Machine-learning estimates, not calculations

alpha-quartz SiO2, substitutional P on the O sublattice beside Ga substituting for Si
functional: ML-predicted HSE06
neutral-state association energy: 3.59 eV

rhombohedral perovskite LaAlO3, nearest-neighbor pair of an iron interstitial and substitutional copper on the lanthanum sublattice
functional: surrogate HSE06
remark: shallow levels aren't counted
charge transition level (-1/-2) below the conduction band minimum: 0.93 eV

rutile GeO2, interstitial Li directly beside N on the O sublattice
functional: surrogate HSE06
fixed-charge binding energy for N_O(+3) + Li_i(+1) → N_O–Li_i(+4): -0.6 eV

h-BN (space group P63/mmc), Mo_B-Si_B pair
functional: ML-estimated HSE06
reaction energy gain for Mo_B(-1) + Si_B(-1) → Mo_B–Si_B(-2): 0.72 eV

rutile SnO2 (space group P42/mnm), first-neighbour pair formed by the Ta-on-Sn substitution and one N atom in an interstitial position
functional: surrogate HSE06
binding energy (positive if they attract) (Ta_Sn(+1) + N_i(+2) → Ta_Sn–N_i(+3)): -0.57 eV

polar orthorhombic HfO2, Cu_Hf-Si_Hf pair
functional: ML-HSE06
binding energy (positive if they attract) (Fermi level at the conduction band's bottom): -0.14 eV

fluorite CaF2, Ga occupying one Ca site and the Si_F substitutional defect side by side
functional: ML-estimated HSE06
remark: shallow levels aren't counted
position of the +2/+1 level above the VBM: 4.31 eV

zinc-blende AlAs, chlorine at an arsenic site paired with zirconium in place of one aluminum atom
functional: ML-HSE06
remark: shallow levels aren't counted
transition level for 0/-1 relative to the VBM: 1.97 eV

silicon, Pd_Si bound to a nearest-neighbour Si vacancy in the +1 charge state
functional: estimated r2SCAN
energy barrier for diffusion (excluding formation): 1.28 eV

zinc-blende GaAs, interstitial Cu with F at a site normally held by As as its nearest neighbour
functional: estimated HSE06
remark: shallow levels aren't counted
location of ε(+3/+1) above the valence band edge: 0.22 eV

wurtzite BeO, complex of W substituting for Be and a H interstitial
functional: ML-estimated HSE06
binding energy of the complex formed via W_Be(+3) + H_i(+1) → W_Be–H_i(+4): -2.2 eV

θ-Al2O3, 0 state of Hf_i
functional: ML-predicted r2SCAN
rate-limiting migration barrier: 1.26 eV

tetragonal SrTiO3 (space group I4/mcm), substitutional Cd on the Sr site with F on the O sublattice as its nearest neighbour
functional: estimated HSE06
binding energy in the neutral charge state: -0.02 eV

4H-SiC (space group P63mc), pair made of an interstitial Cr atom and a vanadium substitutional on Si
functional: ML-HSE06
pairing energy ((vanadium_Si-Cr_i)^{•} formed from vanadium_Si^{×} + Cr_i^{•}, positive if bound): 1.35 eV

crystalline InGaZnO4, with Ga and Zn ordered in rows, 1NN complex of one Nb atom in place of a host Ga atom with Be substituting for Ga
functional: estimated HSE06
binding energy, neutral complex from neutral partners: 3.18 eV

Cu2O, Si_i, q = +2, cuprite
functional: ML-estimated r2SCAN
migration enthalpy: 0.78 eV

TiO2, interstitial Ag, q = +3, rutile
functional: ML-r2SCAN
hopping barrier for long-range diffusion: 0.69 eV

wurtzite GaN (space group P63mc), C on N's site next to Y on Ga's site
functional: ML-HSE06
binding energy (positive if they attract) (C_N(+3) + Y_Ga(0) → C_N–Y_Ga(+3)): 0.8 eV

tetragonal ZrO2, Si_O + V_O complex in charge state -2
functional: ML-estimated r2SCAN
migration energy: 2.97 eV

β-Ga2O3 (space group C2/m), Te-on-O substitution immediately neighbouring the O vacancy
functional: ML-HSE06
binding energy (positive if they attract) (between neutral defects): 0.64 eV

zircon-type ZrSiO4, hafnium atom occupying a silicon site next to a sodium atom at an interstitial site
functional: estimated HSE06
remark: shallow levels aren't counted
+1/-1 level, VBM-referenced: 5.75 eV

Hf0.5Zr0.5O2 in hafnia's polar orthorhombic form, with Hf and Zr in alternate (001) planes, Cr_i defect directly beside a vacancy on the Zr sublattice
functional: estimated HSE06
binding energy associated with v_Zr(-1) + Cr_i(+3) → v_Zr–Cr_i(+2): 4.49 eV

c-BAs, nearest-neighbor pair of an extra, interstitial H atom and F at an As site
functional: ML-estimated HSE06
remark: shallow levels aren't counted
transition level for 0/-1 relative to the VBM: 1.35 eV

alpha-Ge, interstitial vanadium neighboring interstitial K
functional: ML-HSE06
binding energy (positive if they attract) (Fermi level at mid-gap): 0.07 eV